Surrogate-model predictions for real and hypothetical materials:

We ran ML-r2SCAN+rVV10 shifted to the HSE06 gap on Ag2Tl2P2S6 (space group C2/m) and found that its direct absorption at 589 nm is 0.0 per μm.
We ran ML-r2SCAN+rVV10 on ErAsTe (space group Pnma, orthorhombic) (at 300 K) and found that its lattice thermal diffusivity is 2.90 mm²/s.